Estimated by a model fitted to DFT

Calculations on the 0 state of Fe on interstitial sites in HfO2 (polar orthorhombic) with ML-HSE06 yield a kinetic barrier to long-range diffusion of 1.6 eV.

Calculations on substitutional N on the O site and substitutional Cd on the Mg site on neighbouring sites in rock-salt MgO with ML-predicted HSE06 yield a binding energy at E_F = the conduction band's bottom of 0.22 eV.

Calculations on As on Se's site next to Hf on W's site in 2H-WSe2 (space group P63/mmc) with ML-estimated HSE06 yield a binding energy (attraction positive) for As_Se(0) + Hf_W(-1) → As_Se–Hf_W(-1) of 0.21 eV.

Calculations on substitutional Ge on the Ni sublattice diffusing with a Ni vacancy in NiSi (space group Pnma) (orthorhombic) with surrogate r2SCAN yield a rate-limiting migration barrier of 2.37 eV.

With ML-HSE06, we obtain for the O_i defect next to a single N vacancy in β-Si3N4 (remark: shallow levels aren't counted) a (+2/+1) level measured from the valence band maximum of 0.18 eV.

With ML-estimated r2SCAN, we obtain for migration of interstitial Zr in BeO (space group P63mc) (wurtzite, charge +2) an activation energy for migration of 2.11 eV.

With ML-estimated HSE06, we obtain for C on O's site next to W on Zr's site in monoclinic ZrO2 (space group P21/c) (remark: shallow levels aren't counted) a +8/+6 level relative to the VBM of 1.77 eV.

With estimated HSE06 hybrid DFT, we obtain for diffusion of interstitial vanadium in rutile stannic oxide (q=+5) a migration barrier of 0.76 eV.

With ML-predicted HSE06, we obtain for a Cr_i interstitial beside a Sc atom occupying a Ca site in fluorite CaF2 a binding energy (Fermi level at mid-gap) of -0.25 eV.

With ML-estimated r2SCAN, we obtain for Al interstitial with charge +3 in bulk 2H-MoS2 an activation energy for migration of 1.2 eV.

Calculations on the In interstitial in charge state +3 in GeO2 (rutile) with surrogate r2SCAN yield a long-range migration barrier of 0.59 eV.

With surrogate HSE06, we obtain for Mg on Ga's site next to interstitial Cr in β-Ga2O3 a binding energy at E_F = the conduction band's bottom of 0.27 eV.

With ML-HSE06, we obtain for a nearest-neighbor pair of Ti in place of one Al atom and substitutional Fe on the Al sublattice in wurtzite AlN (space group P63mc) a binding energy (positive if they attract) (Fermi level at mid-gap) of 0.25 eV.

Calculations on an As-on-B antisite adjacent to an interstitial vanadium atom in cubic AsB (space group F-43m, cubic) with estimated HSE06 yield a binding energy Eb for (As_B–vanadium_i)^{×} from As_B^{×} + vanadium_i^{×} (positive means attraction) of 1.02 eV.

Calculations on Hf on the In sublattice and the Fe_i defect on neighbouring sites in bixbyite In2O3 (space group Ia-3) with ML-HSE06 yield a binding energy in the neutral charge state of 0.01 eV.

With surrogate HSE06, we obtain for substitutional Zn on the Al site immediately neighbouring substitutional Ta on the Al site in corundum (Al2O3) a binding energy (positive if they attract) (Ta_Al(-1) + Zn_Al(-1) → Ta_Al–Zn_Al(-2)) of -0.14 eV.

With ML-estimated HSE06, we obtain for fluorine replacing a nitrogen atom paired with sulfur replacing a nitrogen atom in alpha-GaN a binding energy (positive if they attract) (F_N(+2) + S_N(+1) → F_N–S_N(+3)) of -0.79 eV.

Calculations on Sb_i with charge +3 in rhombohedral YOF with surrogate r2SCAN yield a migration barrier of 2.04 eV.

With estimated HSE06, we obtain for the S_As-Ta_Al pair in zinc-blende AlAs a fixed-charge binding energy for S_As(+1) + Ta_Al(0) + e⁻ → S_As–Ta_Al(0) of 0.59 eV.

Calculations on K at a site normally held by Hf and In at a site normally held by Zr side by side in HfZrO4 (space group Pc) (an ordered alloy) with estimated HSE06 (remark: shallow levels aren't counted) yield an energy of the +1/0 transition below the conduction band bottom of 4.94 eV.

With ML-predicted HSE06, we obtain for palladium on the silicon site next to the silicon vacancy in diamond cubic Si (space group Fd-3m) a binding energy (positive if they attract) (Pd_Si(0) + v_Si(-1) → Pd_Si–v_Si(-1)) of 3.07 eV.

Calculations on a complex of one Si atom in place of a host S atom and Cl at a site normally held by S at nearest-neighbour separation in zinc-blende ZnS with estimated HSE06 yield a pair binding energy (Cl_S(+1) + Si_S(-2) → Cl_S–Si_S(-1)) of 0.96 eV.

Calculations on the O_Si-Cr_i pair in 4H-SiC (space group P63mc) with ML-HSE06 (remark: shallow levels aren't counted) yield a ε(0/-1) referenced to the valence band edge of 2.64 eV.

Calculations on In on Si's site next to Si on Hf's site in hafnon, HfSiO4 with surrogate HSE06 yield an energy lowering upon pairing, In_Si(0) + Si_Hf(+2) → In_Si–Si_Hf(+2) of 1.25 eV.